# A fitted model's guesses for materials that may not exist

When Be6BPO4N4 (#31) is calculated with ML-r²SCAN+rVV10, the Young's modulus E is 463 GPa.
We ran ML-r2SCAN meta-GGA on PtVGa (#62) and found that its Young's modulus E is 160 GPa.
We ran ML-r2SCAN meta-GGA on TiBr4 (#139) and found that its Young's modulus E is 13.6 GPa.
When Ca2IrInN (#123) is calculated with ML-r2SCAN meta-GGA, the Young's modulus E is 104 GPa.
We ran ML-r2SCAN meta-GGA on CaCdMo2N4 (#11) and found that its Young's modulus E is 255 GPa.
When InLa2Ti6Bi10 (I41/a) is calculated with ML-r²SCAN+rVV10, the Young's modulus E is 85 GPa.
When Ag4CrF5 (#71) is calculated with ML-r2SCAN meta-GGA, the Young's modulus E is 45.3 GPa.
We ran ML-r²SCAN+rVV10 on Y2SiSe5 (#156) and found that its Young's modulus E is 41.6 GPa.
We ran ML-r2SCAN meta-GGA on TiCoFe (#63) and found that its Young's modulus E is 205 GPa.
We ran ML-r²SCAN+rVV10 on CsPu4Pt5 (R-3m) and found that its Young's modulus E is 64 GPa.
When ScIn5Al6O18 (#26) is calculated with ML-DFT (PBEsol), the Young's modulus E is 243 GPa.
We ran ML-r²SCAN+rVV10 on BiOCl (#59) and found that its Young's modulus E is 62 GPa.